Approximate values from a learned model for known or invented materials (not calculations)

## V4WIr5 (P4/mmm)
ML-r2SCAN meta-GGA results
shear modulus: 149 GPa